Machine-learning estimates for known or invented materials.

Crystal	Space group	Case	Functional	Remark	Result
huntite-type YSc₃(BO₃)₄	-	(0001)-oriented surface, from the bulk band edges	ML-HSE06	-	ionisation energy 7.19 eV
RhPrO₃	P2₁/c	-	ML-HSE06	4f levels left out	predicted energy gap 2.35 eV
YMg₁₆Si₇O₃₁F	R3m	Mg on the F site, at the chemical potential limit most favorable to the defect	ML-r²SCAN with HSE06 band edges	further charges may be stable	E_form (E_F at midgap) 1.52 eV
Sr₇Hf(BO₃)₆	R-3	Te atom occupying a Hf lattice site	ML-r²SCAN with HSE06 band edges	further charges may be stable	(0/1−) CTL above the VBM 3.61 eV
Zn₃NiFe₈O₁₆	P-4m2	T/K = 300	ML-r²SCAN+U	-	k_L (no isotope scattering) 18.9 W/m-K
amorphous La63B34Al3 oxide	-	-	ML-r²SCAN with HSE06's shift	a learned potential made the glass; this method failed a lab check	predicted E_g (Tauc) 5.64 eV
Sc₂Fe₂Si₂C	C2/m	(20-1)-oriented surface	ML-r²SCAN	-	electron work function 3.56 eV
Ba₃Sr₂Mg₁₅O₂₀	Cm	-	ML-r²SCAN, quasi-harmonic to first order	-	average linear CTE at room temperature (r2SCAN) 10.1 ×10⁻⁶ K⁻¹
defect chalcopyrite ZnIn₂Te₄(100)/orthorhombic BaPdS₂(110) interface	-	-	ML-r²SCAN+rVV10 with HSE06 band edges	-	valence-band edge of the film above that of the substrate -0.42 eV
orthorhombic VB(010) on a hexagonal BN(0001) substrate	-	-	ML-r²SCAN+rVV10 with HSE06 band edges	this method failed a lab check	φ_Bn 1.83 eV
Sr₂CaO₃	Cmce	(010)-oriented surface	ML-r²SCAN+rVV10	-	surface energy 0.78 J/m^2
BTaO₄	P2/c	O monovacancy	ML-HSE06	further charges may be stable	(0/1−) CTL above the VBM 4.71 eV
K₃LiSn₂F₉	P-3m1	-	ML-HSE06	-	predicted energy gap 0.00 eV
amorphous Si₀.₇₉Al₀.₂₁O₁.₇₂₉N₀.₁₁	-	-	ML-r²SCAN	a learned potential made the glass	ΔE_f -2.80 eV atom⁻¹
Ac2Ti4O11	Fm-3m	-	ML-r²SCAN	-	predicted energy gap 2.86 eV
KNaSO4	P-3m1	Na migration by the vacancy mechanism, charge: 3, path: the easiest	ML-HSE06 on a learned potential's paths	-	E_mig 0.62 eV
amorphous Si₃₅B₄₄C₁₄N₇ (at.%, 2.683 g/cm3)	-	-	ML-r²SCAN+rVV10	a learned potential made the glass	energy of formation 0.14 eV atom⁻¹
K3LiMg2Cl8	P-3m1	-	ML-r²SCAN+rVV10	-	m_h* 4.5 m_e
Sr₃GeMnO₆	C2/c	-	ML-HSE06	-	predicted energy gap 3.38 eV
I4/mmm In(101) on P6/mmm YSi2(10-10)	-	-	ML-r²SCAN+rVV10	this method failed a lab check	work of interfacial separation 1.20 J/m^2
CaV₂O₄	C222₁	-	ML-r²SCAN+U	-	m_e* 11.6 m_e
La₂Rh₃PdSi₄	P-4m2	-	ML-r²SCAN	-	predicted energy gap 0.00 eV
junction between GaP₀.₅As₀.₅ and GaAs, (001) orientation, at the in-plane lattice constant of InAs	-	-	ML-HSE06 with spin–orbit coupling	this method failed a lab check	conduction-band edge of the second layer above that of the first layer -0.16 eV
amorphous (HfO₂)₀.₆₇₄(SiO₂)₀.₂₂₁(Ta₂O₅)₀.₀₇₂(La₂O₃)₀.₀₃₃	-	-	ML-r²SCAN with HSE06's shift	a learned potential made the glass; this method failed a lab check	predicted E_g (Tauc) 5.25 eV